However they are worded, all statements below give machine-learned estimates of the named method's results, not calculations or measurements. Some random noise has been added.

The estimated HSE06 functional places the pairing energy (positive if bound) for neutral pair from neutral constituents for a Pd–H defect pair (Pd_i–H_i) in C-type yttrium oxide at about 1.6 eV.
Evaluating the association energy for neutral defects (energy cost of separating the pair) for F on Te's site next to interstitial Fe in zinc-blende CdTe (F-43m) with estimated HSE06 gives 0.6 eV.
The pair binding energy for neutral defects (positive = bound) for Ag on Si's site next to interstitial Zn in Si2N2O (Cmc21), according to estimated HSE06, is about 7.18 eV.
This section concerns the Te-Mo pair (Te_{S}–Mo_{i}) in zinc-blende ZnS, whose E_bind (positive = bound) for neutral defects in estimated HSE06 is about 0.5 eV.
The estimated HSE06 data give the binding energy Eb (neutral defects, energy cost of separating the pair) for the Sc_i–Cl_O complex in tetragonal GeO2 as -1.0 eV.
